Calculated results with some random noise added

At the approximate HSE06 hybrid DFT level, La on Hf's site next to Mg on Hf's site in HfZrO4 (Pc) (an ordered alloy) (remark: the host may rearrange around La_Hf–Mg_Hf(+2); the host may rearrange around La_Hf–Mg_Hf(+1)) shows a transition level above valence band (+2/+1) of 0.61 eV.